Surrogate-model predictions

formula, space group, case, method, result
HfO2, Pca21, interstitial Be next to interstitial Fe, estimated HSE06, "pair binding energy ((Be_i-Fe_i)^{4+} from Be_i^{2+} + Fe_i^{2+}, energy cost of separating the pair) -0.46 eV"
w-aluminum nitride, -, interstitial N adjacent to a Mn-on-Al substitution (N_i–Mn_Al), ML-estimated HSE06, "pair binding energy (EF = Ev + Eg/2, energy cost of separating the pair) 1.14 eV"
diamond cubic Si, Fd-3m, Pt on Si's site next to interstitial Mn, ML-HSE06, "pair binding energy ((Pt_Si-Mn_i)^{+} from Pt_Si^{0} + Mn_i^{+}, energy cost of separating the pair) 1.27 eV"
wurtzite gallium nitride, -, Na interstitial defect adjacent to a B-on-Ga substitution (Na_i–B_Ga), ML-predicted HSE06, "pair binding energy (neutral pair from neutral constituents, energy cost of separating the pair) 0.26 eV"